Rough figures, taken from calculations and perturbed at random

Calculations on Au interstitial with charge +1 in Al2O3 in R-3c (corundum) with approximate r2SCAN yield a migration barrier (in all three dimensions) of 0.87 eV.